{"formula": "ZrF4", "sg": "P21/c", "case": "Pt on F's site", "xc": "ML-r2SCAN with HSE06 band edges", "remark": "further charges may be stable", "acceptor ionization energy (0/1-) [eV]": 5.33}
{"formula": "amorphous Al46As27Mg27 oxide", "xc": "ML-DFT-r2SCAN", "remark": "a learned potential made the glass", "formation energy per atom [eV atom⁻¹]": -2.75}
{"formula": "MgCaAu", "sg": "P3̄1m", "xc": "ML-DFT-r2SCAN", "predicted electronic band gap [eV]": 0.00}
{"formula": "amorphous Ti69Ta31 oxide", "xc": "ML-r2SCAN with HSE06's shift", "remark": "a learned potential made the glass; this method failed a lab check", "predicted band gap energy by the Tauc method [eV]": 4.13}